ML-r²SCAN+rVV10 predicts that AgHg8Cd23Te32 (P-42m) has a λ × ρ_0 of 77 ×10⁻¹⁶ Ω m².
ML-r²SCAN gives PtHgZn (Pmmm) a λ × ρ_0 of 11.9 ×10⁻¹⁶ Ω m².
ML-r²SCAN predicts that Ti3FeMn2 (P4/mmm) has a λ × ρ_0 of 10.0 ×10⁻¹⁶ Ω m².
ML-r²SCAN gives Pd5Ir4Al4 (I4/m) a λ × ρ_0 of 16.2 ×10⁻¹⁶ Ω m².